Approximate values: calculated results with some random noise added.

With exchange and correlation described by approximate DFT-r2SCAN, the energy relative to the main interface site (in place of Si, in the interior of Si0.25Ge0.75) for Bi_Ge or Bi_Si at the Ge/Si0.25Ge0.75(001) heterointerface (2D concentration of 1.59×10¹⁴ atoms per cm²) (remark: the alloy is an ordered stand-in) is 0.03 eV.
Using approximate DFT-HSE06, we find that the binding energy (positive if they attract) (Fermi level at mid-gap) for hydrogen in an interstitial position complexed with aluminum substituting for magnesium in MgO is about -0.47 eV.
The shift of the band offsets (GaAs less Ge) obtained with approximate DFT-HSE06 for C_Ge at the GaAs/Ge(001) heterointerface (2D concentration of 1.55×10¹⁴ atoms per cm²) is about 0.07 eV.
In the approximate r²SCAN+rVV10 description of hexagonal Ti2AlC(0001) grown on tetragonal ZnP2(001) (remark: this method failed a lab check: work of separation), the work of separation is 2.18 J/m².
The approximate r²SCAN (VASP, relaxed) data give the segregation energy from the bulk for Ga for Si in the film (site 1, with 1 Ge and 3 Si as neighbours) at a contact of amorphous Ti0.50(Si,Ge)0.50 on Si0.5Ge0.5, sample 7 as -0.39 eV.
With approximate DFT-HSE06, the partition energy (inside Si0.5Ge0.5 less inside Si) for an interfacial Tl_Ge or Tl_Si defect in the Si0.5Ge0.5/Si(001) heterostructure (2D concentration of 1.69×10¹⁴ atoms per cm²) (remark: the alloy is an ordered stand-in) is -0.47 eV.
Approximate DFT-r2SCAN puts the segregation energy (from the interior of GaAs) for H_i at the Al0.5Ga0.5As/GaAs(001) heterointerface (2D concentration of 1.56×10¹⁴ atoms per cm²) at -0.10 eV.
The approximate DFT-HSE06 prediction for the migration barrier (in all three dimensions) of vacancy-mediated lanthanum diffusion on the boron sublattice in BAs (F-43m, #216, zinc-blende, -3 charge state) is about 3.2 eV.
Approximate DFT-r2SCAN unrelaxed work of separation for Co3Mo deposited on amorphous ZrO2 (remark: a learned potential made the glass): 2.06 J/m².
With exchange and correlation described by approximate DFT-HSE06, the transition level above valence band (0/-1) for magnesium substituting for silicon complexed with boron substituting for silicon in 4H-SiC (remark: B_Si–Mg_Si can rearrange into a lower defect) is about 0.3 eV.
At the approximate r²SCAN+rVV10 level, the work of separation for Td-WTe2(001) grown on cubic LuNiSb(110) (remark: this method failed a lab check: work of separation) is 0.3 J/m².
The approximate r²SCAN+rVV10 with HSE06 band edges functional places the electron barrier from the lower sheet into the upper for GeH/MoxW1−xTe2 (x = 0.75) bilayer at about 0.24 eV.
The segregation energy per defect that approximate r²SCAN (Ansatz, on a learned potential's structure, mesh ang: 32) assigns to a Σ9(114) grain boundary in W with O in hole 1, in a 2-fold cell is -2.83 eV.
